Task: estimate the ML-r²SCAN result for amorphous Fe-B-Si (24 at.% B and 13 at.% Si, balance Fe) (remark: a learned potential made the glass).
Answer: formation energy E_f -0.05 eV per atom

Task: estimate the ML-r2SCAN+rVV10 result for amorphous Zn-Ge-Ga-O (cation ratio Zn:Ge:Ga = 78:12:10) (remark: a learned potential made the glass).
Answer: formation energy E_f -1.64 eV per atom